1. monoclinic La4P2Se2S in C2/m, (31-1) face, from the bulk band edges: ML-DFT-HSE06 E_vac − E_CBM 3.54 eV